| compound | space group | system | theory | remark | result |
|---|---|---|---|---|---|
| Cs2TiS3 | Cmcm | - | ML-r2SCAN+rVV10 | - | direction-averaged coefficient of linear thermal expansion (CLTE) at 300 K 21.9 ppm/K |
| crystalline HfTaC2/amorphous Al2O3 gate stack, with 2 interfacial O atoms per nm² | - | - | ML-r2SCAN meta-GGA | a learned potential made the glass | unrelaxed interfacial separation energy per unit area 3.27 J m-2 |
| ZnGa2O4(100) [Fd-3m]/InSiTe3(0001) [P-31m] interface | - | - | ML-r2SCAN+rVV10 with HSE06 band edges | - | band offset VBM(ZnGa2O4) − VBM(InSiTe3) -3.34 eV |
| La6Bi7Te12I15 | R-3m, no. 166 | - | ML-HSE06 hybrid DFT | - | estimated E_g 1.58 eV |
| Fe2LiSi | Amm2, no. 38 | - | ML-r2SCAN meta-GGA | - | Drude plasma energy ħΩ_p 3.91 eV |
| glassy Si-As (19 at.% As, balance Si) | - | - | an ML model of a learned potential | - | mass density (ρ) 3.83 g/cm3 |
| amorphous SiO2/HfO2 interface modified by an oxide layer of 75 at.% Zr and 25 at.% Sn on a cation basis | - | - | ML-r2SCAN meta-GGA | a learned potential made the glass; this method failed a lab check; the HfO2 is largely crystalline | ΔVt -0.140 V |
| GaAs0.25P0.75–AlP heterointerface, coherently strained to (001)-oriented In0.125Ga0.875P | - | - | ML-HSE06 with spin–orbit coupling | this method failed a lab check | band offset VBM(GaAs0.25P0.75) − VBM(AlP) 0.76 eV |
| Ca2InSbS6 | P1, no. 1 | - | ML-r2SCAN meta-GGA | - | static dielectric constant 15.0 |
| Zn3Te2Se | Cc | (13-3) surface | ML-r2SCAN meta-GGA | - | surface energy σ 0.36 J m-2 |
| film of LaBi(100) [Fm-3m] on Sc2Si2O7(010) [C2/m] | - | - | ML-r2SCAN+rVV10 with HSE06 band edges | this method failed a lab check | n-SBH 1.73 eV |
| YBi3Te2O10 | P2_1/c, no. 14 | - | ML-DFT (PBEsol) | - | B_0 51.2 GPa |
| ZnCdHfO4 | Imma, no. 74 | - | ML-r2SCAN meta-GGA | - | hole effective mass 1.90 m₀ |
| Pd(001) in contact with CaWO4(001) | - | - | ML-r2SCAN+rVV10 with HSE06 band edges | - | n-SBH 1.73 eV |
| Pt3Sn/amorphous Al2O3 gate stack | - | - | ML-r2SCAN meta-GGA | a learned potential made the glass; this method failed a lab check | WF_eff 4.98 eV |
| Lu2SnO5 | Cmcm, no. 63 | - | ML-r2SCAN0 | - | clamped-ion dielectric permittivity ε(∞) 3.24 |